ML-DFT-r2SCAN predicts that amorphous Fe81Ta19 oxide (remark: a learned potential made the glass) has a zero-frequency dielectric constant of 16.8. ML-DFT-r2SCAN predicts that glassy boron hafnium oxynitride (Hf/(B+Hf) = 0.48, N/(N+O) = 0.45) (remark: a learned potential made the glass) has a zero-frequency dielectric constant of 13.8. ML-DFT-r2SCAN predicts that glassy Na₀.₅₄Ga₀.₄₃Ti₀.₀₃O₀.₉₇ (remark: a learned potential made the glass) has a zero-frequency dielectric constant of 9.4. ML-DFT-r2SCAN predicts that glassy In₀.₄₄Ga₀.₃₇Li₀.₁₉O₁.₃₁ (remark: a learned potential made the glass) has a zero-frequency dielectric constant of 13.4. ML-DFT-r2SCAN predicts that amorphous In76Hf24 oxide (remark: a learned potential made the glass) has a zero-frequency dielectric constant of 17.3. ML-DFT-r2SCAN gives glassy tantalum hafnium oxynitride (Hf/(Ta+Hf) = 0.18, N/(N+O) = 0.55) (remark: a learned potential made the glass) a zero-frequency dielectric constant of 26.1. ML-DFT-r2SCAN predicts that glassy Zn₀.₃₆Sn₀.₃₄Zr₀.₂Hf₀.₁O₁.₆₄ (remark: a learned potential made the glass) has a zero-frequency dielectric constant of 16.9. ML-DFT-r2SCAN gives glassy Hf₀.₆₂Al₀.₃₃Nb₀.₀₅O₁.₈₆ (remark: a learned potential made the glass) a zero-frequency dielectric constant of 16.3.